ML-DD-RSH-CAM gives a substitutional nitrogen impurity at the selenium site (N_{Se}) in K3NbSe4 in Pnma (remark: further charges may be stable) an ε(0/−) − Ev of 1.4 eV.
ML-DFT-r2SCAN gives the a-ZrO2–largely disordered Ti3W interface (remark: a learned potential made the glass) a rigid work of separation of 4.6 J m-2.
ML-DFT-PBEsol gives the (0001) surface of Nb6ZnSn in P-6m2 a surface energy σ of 2.0 J m-2.
ML-DFT-r2SCAN gives CaMgZnCl6 in P-31c a high-frequency dielectric constant ε∞ of 3.0.
ML-DFT-r2SCAN gives SmPd5Cu4 in P2/m an electrical resistivity at 300 K of 9 μΩ·cm.
ML-DFT-r2SCAN predicts that the Pd2HfSn(110) surface in Fm-3m has an E_vac − EF of 4.3 eV.
an ML model of a dielectric-dependent hybrid with spin–orbit coupling predicts that the β-Ga1.25Al0.75O3/β-Ga1.75In0.25O3 heterojunction (substrate: β-Al0.75Ga1.25O3(−201)) (remark: this method failed a lab check) has a VBO (β-Al0.75Ga1.25O3 − β-In0.25Ga1.75O3) of -0.3 eV.
ML-r2SCANh gives Ba15PbC8 in F-43m an estimated electronic band gap of 0.8 eV.